Estimates for ideal, clean interfaces

ML-r2SCAN+rVV10 predicts that an I4/mcm Mo5Si3(110)/I4/mmm TiGa3(101) stack has an interface separation energy of 3.4 J m⁻².
ML-r2SCAN+rVV10 gives P4/mbm V3B2(100) on Pm-3m SrHg(110) an interface separation energy of 2.51 J m⁻².
ML-r2SCAN+rVV10 gives P-6m2 ZrTe(10-10) on Pnma La2TiO5(001) (remark: this method failed a lab check: work of separation) an interface separation energy of 0.49 J m⁻².
ML-r2SCAN+rVV10 predicts that a Pnma GdAlO3(001)/Ia-3 Y2O3(110) stack has an interface separation energy of 2.04 J m⁻².
ML-r2SCAN+rVV10 gives a P63/mmc Tl(10-11)/P6/mmm ZrB2(10-11) stack an interface separation energy of 1.54 J m⁻².
ML-r2SCAN+rVV10 gives a Fd-3m LiGa(111)/R-3m Sr3V2O8(0001) stack (remark: this method failed a lab check: work of separation) an interface separation energy of 0.99 J m⁻².
ML-r2SCAN+rVV10 predicts that a Pm-3m TmAu(110)/P42/mnm SnO2(110) stack (remark: this method failed a lab check: work of separation) has an interface separation energy of 2.88 J m⁻².
ML-r2SCAN+rVV10 predicts that P63/mmc Ti(10-11) on Pnma FeB(210) has an interface separation energy of 4.39 J m⁻².
ML-r2SCAN+rVV10 predicts that an I4/mmm Mn2Au(001)/Ccce AuSn4(010) stack has an interface separation energy of 2.48 J m⁻².
ML-r2SCAN+rVV10 predicts that a film of Ce(111) on TaN-terminated Ta2N(−12−11) (remark: this method has passed no lab check, and failed one on pairs that react) has a work of interfacial separation per unit area of 3.11 J m⁻².
ML-r2SCAN+rVV10 gives a Pm-3m PrCd(110)/F-43m ZnSe(110) stack (remark: this method failed a lab check: work of separation) an interface separation energy of 1.69 J m⁻².
ML-r2SCAN+rVV10 predicts that a film of TiAl(101) on ZrSi(210) (remark: this method has passed no lab check, and failed one on pairs that react) has a work of interfacial separation per unit area of 3.1 J m⁻².
ML-r2SCAN+rVV10 gives a P6/mmm ThNi2(0001)/C2/m TaSb2(001) stack an interface separation energy of 3.82 J m⁻².
ML-r2SCAN+rVV10 predicts that RuAl(110) on SrO(110) (rock salt structure) (remark: this method failed a lab check: a work of adhesion's change between two substrates) has a work of interfacial separation per unit area of 1.46 J m⁻².
ML-r2SCAN+rVV10 gives a P4132 Mo3Al2C(100)/Fm-3m TaN(100) stack an interface separation energy of 4.01 J m⁻².
ML-r2SCAN+rVV10 predicts that a P42/mnm MoO2(100)/R-3 Pd20Te7(11-20) stack has an interface separation energy of 0.85 J m⁻².
ML-r2SCAN+rVV10 predicts that Imm2 Cu2GeTe3(101) on P4/mmm NbIr(101) has an interface separation energy of 2.36 J m⁻².
ML-r2SCAN+rVV10 predicts that a Cmcm NiB(010)/Pnnm FeSe2(101) stack (remark: this method failed a lab check: work of separation) has an interface separation energy of 1.31 J m⁻².
ML-r2SCAN+rVV10 predicts that R-3 ZnPtF6(01-12) on 4H SiC(11-20) has an interface separation energy of 2.36 J m⁻².
ML-r2SCAN+rVV10 gives a film of Mg(0001) on Nb-terminated NbB2(0001) (remark: this method has passed no lab check, and failed one on pairs that react) a work of interfacial separation per unit area of 3 J m⁻².
ML-r2SCAN+rVV10 predicts that a R-3m RbSmS2(10-11)/R-3m RbSmSe2(10-11) stack has an interface separation energy of 0.91 J m⁻².
ML-r2SCAN+rVV10 gives a P42/mnm Bi2MgO6(101)/R-3c InBO3(10-11) stack an interface separation energy of 1.56 J m⁻².
ML-r2SCAN+rVV10 gives a P4/nmm CaHCl(001)/P4/nmm WO3(001) stack an interface separation energy of 0.51 J m⁻².
ML-r2SCAN+rVV10 gives a Pm-3n Nb3Sn(100)/Fm-3m Rh(110) stack an interface separation energy of 5.62 J m⁻².
ML-r2SCAN+rVV10 gives C2/m TaSb2(001) on P-4m2 AlInAs2(112) [zincblende (110)] (remark: this method failed a lab check: work of separation) an interface separation energy of 1.74 J m⁻².
ML-r2SCAN+rVV10 predicts that a Pbcn Mo2C(101)/P63/m Nb3Se4(11-20) stack has an interface separation energy of 2.16 J m⁻².
ML-r2SCAN+rVV10 gives a Cmcm TiSi2(010)/P4/mmm TaRu(101) stack an interface separation energy of 4.16 J m⁻².
ML-r2SCAN+rVV10 gives a Pnma Li3PO4(100)/P-3m1 SrMg2Bi2(10-11) stack an interface separation energy of 0.59 J m⁻².
ML-r2SCAN+rVV10 gives a P-3m1 ZrSe2(0001)/R-3m RbLaSe2(0001) stack an interface separation energy of 0.26 J m⁻².
ML-r2SCAN+rVV10 gives a Fm-3m BaSe(100)/I4/mmm Rb2HgO2(001) stack an interface separation energy of 0.2 J m⁻².
ML-r2SCAN+rVV10 predicts that a film of Rh(001) on PbF2(111) (remark: this method failed a lab check: a work of adhesion's change between two substrates) has a work of interfacial separation per unit area of 0.98 J m⁻².
ML-r2SCAN+rVV10 gives a P-31c Ti6O(10-10)/Fm-3m Co2FeSi(111) stack an interface separation energy of 5.35 J m⁻².